Surrogate-model predictions

Within ML-r2SCAN+rVV10, a film of molybdenum(110) on Hf2Ge(211) is found to have an ideal work of separation of 4.59 J/m².